All values below are estimates from a machine-learned model of what the named method would give, not calculations or measurements. Some random noise has been added.

Modelling the Bi–Ru complex (Bi_Ga–Ru_Ga) in CuAu-type In0.5Ga0.5As (ordered alloy phase) with ML-estimated HSE, one finds that the pair binding energy (> 0 is attractive) for neutral pair from neutral constituents is 0.71 eV.
If you need the pairwise binding energy for 1L-MoTe₂ containing the F-on-Mo substitution and an added S atom on top of the layer as nearest neighbours (remark: all defects neutral), ML-estimated HSE gives 2.2 eV.
Entry for the zinc-chromium pair (Zn_i–Cr_i) in cubic BAs (F-43m): ML-estimated HSE E_bind (positive = bound) for neutral pair from neutral constituents = 0.8 eV.
The table lists the ML-estimated HSE binding energy (positive if they attract) (between neutral defects) for Hf on Ti's site next to Te on O's site in anatase TiO2 (I41/amd) as 0.0 eV.
For the binding energy E$_b$ (neutral defects, isolated defects minus complex) for a vacancy of F next to Pd on Ca's site in CaF2 (Fm-3m), the ML-estimated HSE value is 0.7 eV.
In the case of the first-neighbour pair formed by a single C adatom and the F_S substitutional defect in 1L-MoS₂, the binding energy (separated minus paired, all defects neutral) from ML-estimated HSE is 2.5 eV.
Property: pairing energy for neutral defects (positive = bound); system: the complex formed by Cr incorporated on the Al sublattice and S incorporated on the N sublattice in aluminium nitride; ML-estimated HSE value: 1.4 eV.
For a system consisting of the complex formed by Br at the As position and Cr at the Ga position in zinc-blende gallium(III) arsenide (F-43m, #216), the ML-estimated HSE complex binding energy (positive means attraction) for neutral defects is 0.44 eV.
The table lists the ML-estimated HSE E_bind for neutral defects (isolated defects minus complex) for the vacancy-Cu pair (V_P–Cu_In) in indium phosphide as about 1.70 eV.
